Properties predicted by machine learning for materials that may not exist (not simulated directly):

- Cl8HgIn6 [R-3]: ML-r2SCAN+rVV10 hole mass 2.8 m_e
- B2LaRb3S6 [P-3m1]: ML-DFT (r2SCAN) hole mass 1.3 m_e
- Cs4NaGd3O12 [Im-3m]: ML-DFT (r2SCAN) hole mass 3 m_e
- CsI8K4Tl3 [P-62m]: ML-r2SCAN+rVV10 hole mass 2.0 m_e
- Cu3K5O4 [P-1]: ML-r2SCAN+U hole mass 17 m_e
- O8RbRhS2 [P-3]: ML-DFT (r2SCAN) hole mass 7 m_e
- GeIr3O21RaRb3Te3 [I-4]: ML-DFT (r2SCAN) hole mass 7 m_e
- K3Rb3Sn3Te2Mo3S22 [P21/m]: ML-r2SCAN+rVV10 hole mass 5 m_e